Surrogate-model predictions

| Crystal | Symmetry | System | Theory | Migration barrier [eV] |
|---|---|---|---|---|
| 3C-CSi | F-43m | C-vacancy-assisted migration of C-site Sr, q=0 | surrogate r²SCAN | 5.05 |
| θ-Al2O3 | C2/m | Al-vacancy-assisted migration of Al-site As, q=-1 | ML-predicted r²SCAN | 3.36 |
| tetragonal O2Zr | P4_2/nmc | interstitial As (As_i) diffusion, q=+3 | ML-HSE | 2.09 |
| Si | Fd-3m | Br migration by the vacancy mechanism, diamond-cubic, on Si's site, paired with a vacancy of Si, charge -1 | ML-estimated r²SCAN | 1.86 |
| SiGe | F-43m | Co migration by the interstitial mechanism, ordered zinc-blende, charge 0 | ML-predicted r²SCAN | 0.39 |
| HfSiO4 | I41/amd | Au migration by the interstitial mechanism, zircon-type, charge +3 | estimated HSE | 1.07 |
| monoclinic HfO2 | P2_1/c | interstitial S (S_i) diffusion, q=0 | ML-r²SCAN | 1.75 |
| wurtzite GaN | P6_3mc | interstitial Ag (Ag_i) diffusion, q=+1 | estimated r²SCAN | 0.65 |
| CaF2 | Fm-3m | Zr migration by the interstitial mechanism, fluorite-type, charge +2 | ML-estimated HSE | 2.21 |
| YOF | R-3m | Au migration by the interstitial mechanism, rhombohedral, charge +3 | surrogate r²SCAN | 2.01 |
| C | Fd-3m | Te migration by the vacancy mechanism, diamond-cubic, on C's site, paired with a vacancy of C, charge -2 | ML-estimated r²SCAN | 10.08 |
| LaAlO3 | R-3c | Sn migration by the interstitial mechanism, rhombohedral, charge +4 | surrogate r²SCAN | 2 |
| zincblende GaP | F-43m | interstitial Mo (Mo_i) diffusion, q=0 | estimated r²SCAN | 1.15 |
| α-quartz GeO2 | P3_121 | interstitial Br (Br_i) diffusion, q=+3 | ML-r²SCAN | 1.21 |
| bixbyite O3Sc2 | Ia-3 | interstitial Zr (Zr_i) diffusion, q=0 | ML-estimated HSE | 1.95 |
| garnet Al5O12Y3 | Ia-3d | interstitial S (S_i) diffusion, q=0 | ML-estimated r²SCAN | 0.64 |
| anatase O2Ti | I4_1/amd | Ti-vacancy-assisted migration of Ti-site Zn, q=-4 | ML-estimated HSE | 2.28 |
| orthorhombic N2OSi2 | Cmc2_1 | interstitial Fe (Fe_i) diffusion, q=+1 | ML-r²SCAN | 0.48 |
| zircon-type O4SiZr | I4_1/amd | interstitial Sb (Sb_i) diffusion, q=-1 | surrogate r²SCAN | 0.49 |
| Ge | Fd-3m | K migration by the interstitial mechanism, diamond-cubic, charge +1 | ML-estimated r²SCAN | 1.29 |
| zincblende AsB | F-43m | interstitial vanadium diffusion, q=0 | surrogate HSE | 2.56 |
| zincblende BN | F-43m | interstitial Au (Au_i) diffusion, q=-1 | ML-r²SCAN | 3.02 |
| ordered ferroelectric Hf0.5Zr0.5O2 | Pc | interstitial Cd (Cd_i) diffusion, q=0 | surrogate HSE | 1.48 |
| bixbyite O3Y2 | Ia-3 | interstitial P (P_i) diffusion, q=+3 | surrogate HSE | 1.96 |